Surrogate-model predictions

## orthorhombic Cr3C2(100)/tetragonal KInTe2(110)
ML-r2SCAN+rVV10 results
remark: this method failed a lab check: work of separation
work of separation: 1.99 J/m2

## P4/mbm Ta3B2(100) on Pn-3m SiC2N4(110)
ML-r2SCAN+rVV10 results
remark: this method failed a lab check: work of separation
work of separation: 1.18 J/m2

## hexagonal Pd2Si(10-10)/cubic TiRu(110)
ML-r2SCAN+rVV10 results
work of separation: 4.07 J/m2

## Cmcm LaRh(010) on C2/m Al2O3(100)
ML-r2SCAN+rVV10 results
remark: this method failed a lab check: work of separation
work of separation: 0.65 J/m2

## cubic YMg(100)/tetragonal SrMoO4(001)
ML-r2SCAN+rVV10 results
remark: this method failed a lab check: work of separation
work of separation: 3.17 J/m2

## monoclinic ZnWO4(010)/trigonal CaSb2O6(11-20)
ML-r2SCAN+rVV10 results
work of separation: 1.39 J/m2

## rutile RuO2(110)/cubic BaF2(110)
ML-r2SCAN+rVV10 results
remark: this method failed a lab check: work of separation
work of separation: 0.79 J/m2

## Zr(0001)–rutile-structured RuO2(100) interface
ML-r2SCAN+rVV10 results
remark: this method has passed no lab check, and failed one on pairs that react
work of separation: 5.8 J/m2

## Rh(001)–B-terminated aluminium diboride-structured TiB2(0001) interface
ML-r2SCAN+rVV10 results
remark: this method has passed no lab check, and failed one on pairs that react
work of separation: 5.77 J/m2

## α-Mg3Sb2(0001)/tetragonal MgSiAs2(100)
ML-r2SCAN+rVV10 results
work of separation: 1.13 J/m2

## hexagonal Ta3AlC2(0001)/orthorhombic YGe(001)
ML-r2SCAN+rVV10 results
work of separation: 2.97 J/m2

## Pm-3m PdCu3(110) on Pm-3m MgPd(110)
ML-r2SCAN+rVV10 results
work of separation: 2.97 J/m2